Approximate values from a learned model for possibly hypothetical materials (not first-principles results):

potassium chloride (001) covered by calcium(111)
functional: ML-r²SCAN+rVV10
remark: this method failed a lab check
separation work: 0.22 J/m^2

niobium pentoxide (100) covered by titanium nitride (001)
functional: ML-r²SCAN+rVV10
remark: this method failed a lab check
separation work: 1.39 J/m^2

RuAl(110) on SiC(110) (zinc blende structure)
functional: ML-r²SCAN+rVV10
remark: this method failed a lab check
separation work: 3.61 J/m^2

tellurium dioxide (101) covered by palladium(111)
functional: ML-r²SCAN+rVV10
remark: this method failed a lab check
separation work: 0.98 J/m^2

β-gallia-structured alumina(100) covered by calcium(111)
functional: ML-r²SCAN+rVV10
remark: this method failed a lab check
separation work: 0.55 J/m^2

zirconium nitride (110) covered by rhodium(111)
functional: ML-r²SCAN+rVV10
remark: this method failed a lab check
separation work: 4.12 J/m^2

V-terminated vanadium aluminum carbide (0001) covered by iron(110)
functional: ML-r²SCAN+rVV10
remark: this method failed a lab check
separation work: 5.27 J/m^2

diniobium carbide (01−11) covered by scandium(0001)
functional: ML-r²SCAN+rVV10
remark: this method failed a lab check
separation work: 3.56 J/m^2

zinc blende-structured silicon carbide (110) covered by osmium(0001)
functional: ML-r²SCAN+rVV10
remark: this method failed a lab check
separation work: 4.00 J/m^2

Si-terminated ruthenium monosilicide (111) covered by chromium(110)
functional: ML-r²SCAN+rVV10
remark: this method failed a lab check
separation work: 3.82 J/m^2

potassium tantalate (110) covered by copper(001)
functional: ML-r²SCAN+rVV10
remark: this method failed a lab check
separation work: 0.92 J/m^2

strontium hafnate (001) covered by CuZn(110)
functional: ML-r²SCAN+rVV10
remark: this method failed a lab check
separation work: 1.12 J/m^2